Surrogate-model predictions.

ML-r²SCAN run on RbTlS2H2 [I4/m] finished: predicted E_gap = 2.5 eV